# Surrogate-model predictions for real and hypothetical materials

At the ML-r2SCAN+rVV10 level, Im-3m Na(110) on P4/nmm Ba2OTe(001) (remark: this method failed a lab check) shows an ideal work of separation (W_sep) of 0.27 J m⁻².
According to ML-r2SCAN+U, orthorhombic BaSm2CoO5 (Immm, #71) has a bulk modulus B0 of 136 GPa.